Calculated results with some random noise added

Crystal, Symmetry, System, Functional, Remark, Ε(-1/-3) measured down from the conduction band edge [eV]
monoclinic HfO2, P21/c, W on the Hf site, approximate HSE06, some electrons of W_Hf(-3) may be the host's own, -0.1